an ML model of a dielectric-dependent hybrid with spin–orbit coupling gives the junction between LaScO3 and KTaO3, (001) orientation, at the in-plane lattice constant of SmScO3 (remark: this method failed a lab check) a barrier height for electrons going from LaScO3 to KTaO3 of -2.56 eV.

ML-HSE06 with spin–orbit coupling predicts that the junction between InAs and Ga0.375In0.625As, (001) orientation, at the in-plane lattice constant of GaAs (remark: this method failed a lab check) has a barrier height for holes going from InAs to In0.625Ga0.375As of 0.12 eV.

ML-r²SCAN predicts that CrNa3O4Cl (P4/nmm) (at 300 K) has a lattice thermal conductivity κl in the absence of isotopic disorder of 1.22 W m⁻¹ K⁻¹.

ML-r2SCAN+rVV10 with HSE06 band edges gives a substitutional N impurity at the Se site (NSe) in Mg2P2Se6 (R-3) (remark: further charges may be stable) a (0/-) level relative to the valence band maximum of 0.51 eV.